Surrogate-model predictions

[ML-estimated HSE06] zinc(II) oxide, Zn-site Mo complexed with Zn-site Mo (MoZn–MoZn) (remark: shallow levels aren't counted): (+4/+3) thermodynamic transition level above the valence band edge = 0.87 eV
[ML-estimated HSE06] β-gallia, Ga-site La complexed with the Co interstitial (La_Ga–Co_i): pair binding energy for neutral pair from neutral constituents (isolated defects minus complex) = 0.04 eV
[surrogate HSE06] o-hafnium dioxide in Pca21, No. 29, Hf-site W complexed with the vanadium interstitial: pair binding energy for neutral pair from neutral constituents (isolated defects minus complex) = 0.85 eV
[surrogate HSE06] elemental silicon, O interstitial complexed with the O interstitial (O_i–O_i): pair binding energy for O_i (q = 0) + O_i (q = 0) -> (O_i-O_i) (q = 0) (isolated defects minus complex) = 0.64 eV